Calculated results with some random noise added

{"formula": "monoclinic ZrO2", "sg": "P21/c", "case": "interstitial O next to interstitial O", "xc": "approximate HSE06", "remark": "O_i–O_i(0) is lower with its parts further apart", "energy lowering upon pairing, O_i(0) + O_i(0) → O_i–O_i(0) [eV]": 0.05}
{"formula": "4H-SiC", "case": "Al on the Si site next to a vacant Si site", "xc": "approximate HSE06", "remark": "Al_Si–v_Si(-1) can rearrange into a lower defect; Al_Si–v_Si can rearrange into a lower defect; v_Si can rearrange into a lower defect", "complex binding energy, Al_Si(-1) + v_Si(0) → Al_Si–v_Si(-1) [eV]": -0.16}
{"formula": "silicon", "case": "N_Si-S_Si complex", "xc": "approximate HSE06", "+1/0 level, VBM-referenced [eV]": 1.19}
{"formula": "MoS2", "case": "He in interstitial configuration with charge 0, bulk 2H", "xc": "approximate HSE06", "rate-limiting migration barrier (within the (0 0 1) plane) [eV]": 1.03}
{"formula": "anatase TiO2", "case": "N_O-N_O pair", "xc": "approximate HSE06", "remark": "a level of N_O–N_O may be missing", "+2/-2 level relative to the VBM [eV]": 2.87}
{"formula": "monoclinic HfO2", "case": "nearest-neighbor pair of substitutional Ta on the Hf sublattice and Sn in place of one Hf atom", "xc": "approximate HSE06", "binding energy for E_F pinned at mid-gap [eV]": 0.31}
{"formula": "α-Al2O3", "case": "Zn_Al-V_Al complex", "xc": "approximate HSE06", "remark": "Zn_Al–v_Al can rearrange into a lower defect; v_Al can rearrange into a lower defect", "binding energy of the complex formed via Zn_Al(-1) + v_Al(-2) → Zn_Al–v_Al(-3) [eV]": -0.61}
{"formula": "α-GaN", "case": "nearest-neighbor pair of Ca replacing a Ga atom and Al replacing a Ga atom", "xc": "approximate HSE06", "energy released by the reaction Al_Ga(0) + Ca_Ga(-1) → Al_Ga–Ca_Ga(-1) [eV]": 0.08}